Estimates for ideal, clean interfaces

NbN(10-12) (P-6m2)/ZrB2(10-11) (P6/mmm) stack | ML-predicted r²SCAN+rVV10 | interfacial work of separation: 3.8 J/m^2
CoGa3(001) (P4_2/mnm)/BaNb4O6(001) (P4/mmm) stack | ML-predicted r²SCAN+rVV10 | interfacial work of separation: 1.6 J/m^2
Nb(110) coating on B-terminated CuAl2-structured Mo2B(001) | ML-predicted r²SCAN+rVV10 (remark: this method has passed no lab check, and failed one on pairs that react) | interfacial work of separation: 5.1 J/m^2
Ba2HfS4(001) (I4/mmm)/AuI(001) (P4_2/ncm) stack | ML-predicted r²SCAN+rVV10 | interfacial work of separation: 0.3 J/m^2
NbGe2(10-11) (P6_222)/Ru(0001) (P6_3/mmc) stack | ML-predicted r²SCAN+rVV10 | interfacial work of separation: 3.9 J/m^2
CdAs2O6(10-10) (P-31m)/AlF3(01-12) (R-3c) stack | ML-predicted r²SCAN+rVV10 | interfacial work of separation: 1.4 J/m^2
Ba2ZnN2(101) (I4/mmm)/BaH2(001) (Pnma) stack | ML-predicted r²SCAN+rVV10 | interfacial work of separation: 1.2 J/m^2
FeCo(110) (Pm-3m)/Ir2P(110) (Fm-3m) stack | ML-predicted r²SCAN+rVV10 | interfacial work of separation: 4.5 J/m^2
BaPd(010) (Cmcm)/TaN(10-10) (P-6m2) stack | ML-predicted r²SCAN+rVV10 | interfacial work of separation: 1.5 J/m^2
V(110) (Im-3m)/Ga2Te5(121) (I4/m) stack | ML-predicted r²SCAN+rVV10 (remark: this method failed a lab check: work of separation) | interfacial work of separation: 3.2 J/m^2
ScAl3(100) (Pm-3m)/PbTiO3(100) (P4mm) stack | ML-predicted r²SCAN+rVV10 (remark: this method failed a lab check: work of separation) | interfacial work of separation: 2.1 J/m^2
Ce(001) coating on molybdenum disilicide-structured WSi2(101) | ML-predicted r²SCAN+rVV10 (remark: this method has passed no lab check, and failed one on pairs that react) | interfacial work of separation: 3.3 J/m^2
PrCd(111) (Pm-3m)/Pd3Sn(100) (Pm-3m) stack | ML-predicted r²SCAN+rVV10 | interfacial work of separation: 3.3 J/m^2
Ni3B(010) (Pnma)/Pt(110) (Fm-3m) stack | ML-predicted r²SCAN+rVV10 | interfacial work of separation: 4.5 J/m^2
TiSb2(112) (I4/mcm)/Mg2PN3(100) (Cmc2_1) stack | ML-predicted r²SCAN+rVV10 (remark: this method failed a lab check: work of separation) | interfacial work of separation: 1.3 J/m^2
P-6m2 WN(0001) on P63/mmc Er(10-11) | ML-predicted r²SCAN+rVV10 | interfacial work of separation: 5.5 J/m^2